ML-r²SCAN+rVV10 predicts that amorphous Ir96Sn4 oxide (remark: a learned potential made the glass) has a mass density (ρ) of 8.31 g/cm^3.